{"formula": "KDyO2", "sg": "P63/mmc", "xc": "ML-DFT-HSE06", "volume [Å³ per atom]": 16.0}